{"compound": "Au2MoO4", "space_group": "P2/c", "method": "ML-r2SCAN", "energy separation ΔE to the next valence band [eV]": 0.505}
{"compound": "Cu16GeHg7I32", "space_group": "#121", "method": "ML-r2SCAN+rVV10", "energy separation ΔE to the next valence band [eV]": 0.003}
{"compound": "FLi7N2Na2O4SSe4", "space_group": "#74", "method": "ML-r2SCAN+rVV10", "energy separation ΔE to the next valence band [eV]": 0.010}
{"compound": "HgK2O4Pb", "space_group": "#10", "method": "ML-r2SCAN", "energy separation ΔE to the next valence band [eV]": 0.363}
{"compound": "C14H16GeN2O6", "space_group": "#14", "method": "ML-r2SCAN+rVV10", "energy separation ΔE to the next valence band [eV]": 0.002}
{"compound": "Fr4KH3F2", "space_group": "Immm", "method": "ML-r2SCAN+rVV10", "energy separation ΔE to the next valence band [eV]": 0.304}
{"compound": "C7H7NO5U", "space_group": "#2", "method": "ML-r2SCAN+rVV10", "energy separation ΔE to the next valence band [eV]": 0.094}
{"compound": "C12N2Na8O5Zn", "space_group": "#2", "method": "ML-r2SCAN+rVV10", "energy separation ΔE to the next valence band [eV]": 0.004}